C6H8ClNO3 (space group P21/c), C vacancy
functional: ML-r2SCAN+rVV10 with HSE06 band edges
remark: further charges may be stable
transition level above valence band (0/-1): 3.36 eV

Cd₅SeTe₄ (space group I-4m2, no. 119), lithium substitutional on cadmium
functional: ML-r2SCAN with HSE06 band edges
remark: further charges may be stable
transition level above valence band (0/-1): 0.05 eV

Nb₂S₉ (space group P-1, no. 2), chlorine substitutional on sulfur
functional: ML-r2SCAN+rVV10 with HSE06 band edges
remark: further charges may be stable
transition level above valence band (0/-1): 0.56 eV

TiZr₃O₈ (space group I-42m, no. 121), interstitial hydrogen atom
functional: ML-DD-RSH-CAM
remark: further charges may be stable
transition level above valence band (0/-1): 5.04 eV